# Output of a DFT surrogate for known or invented materials (not first-principles results)

Compound	Symmetry	Method	Estimated band gap [eV]
Al1 Cu1 F6 V1	#163	ML-HSE	2.85
BaBi2O4	C2/m	ML-HSE	3.75
Ba2MgZrSe5	Cmc21	ML-DD-r²SCANH with spin-orbit coupling	1.82
Gd3 O8 Re1 Sr1	#2	ML-DD-r²SCANH	2.19
F7 Np2 O4 P1 Tl2	#14	ML-HSE	3.72
As1 Co1 P1	#4	ML-HSE06 with spin-orbit coupling	0.72
Fr1 Hf3 O16 S2 Sn1 Tl1	#2	ML-HSE	4.11
Ca1 Ge3 O8 Zn1	#2	ML-HSE	4.51